These calculated values have been blurred a little, so none is exact.

If you need the Em (3D, upper bound) for migration of the Ga_Ti–V_Ti pair in hcp Ti (P6_3/mmc), approximate r²SCAN gives 1.07 eV.
Approximate HSE06 (Ansatz, on a learned potential's structure, coarse mesh) puts the GB segregation energy E_seg per defect for a Σ19(116) grain boundary in W with Cl for its roomy atom at -3.62 eV.
If you need the minimum energy found with respect to the nearest pair for charge -1 and defect–defect distance 3.85 Å for a pair made of a substitutional In dopant and a substitutional Sn dopant in Si-I, approximate r²SCAN gives about 0.0 eV.
We consider Ge replacing Al or Ga at the interface of Al0.25Ga0.75N grown on GaN(0001) (2.85 x 10^14 cm^-2), for which the approximate HSE ΔE vs. main interface site (Ga site, 3rd atomic layer of GaN) is about 0.05 eV.
What does approximate HSE give for the acceptor ionization energy (0/−) of B on Si's site next to C on Si's site in α-quartz SiO2 (P3221)? about 2.85 eV.
Density functional theory with approximate HSE puts the Eb (> 0 is attractive) for neutral defects for a pair made of a Hf-for-In substitution and a W-for-In substitution in InGaZnO4 (P2/m, ordered alloy phase) at -0.6 eV.
We consider a Sr-for-Hf substitution in HfO2 (Pca2_1) (remark: the host may rearrange around Sr_Hf(+2); the host may rearrange around Sr_Hf(+1)), for which the approximate r²SCAN charge-state transition level (2+/+) referenced to the VBM is 0.13 eV.
The approximate r²SCAN+rVV10 with HSE06 band edges functional places the valence band offset of CaGeN2 with respect to KYS2 for the CaGeN2(110) [I-42d]/KYS2(0001) [R-3m] heterointerface at 1.05 eV.
Approximate r²SCAN minimum energy found with respect to the nearest pair for charge 0 and defect–defect distance 4.63 Å for a pair made of a N-for-O substitution and a Ta-for-Zr substitution in baddeleyite (ZrO2): about 0.3 eV.
The approximate r²SCAN+rVV10 with HSE06 band edges number for the conduction band offset of MoSTe with respect to MoS2 of MoSTe on MoS2 is about 0.19 eV.
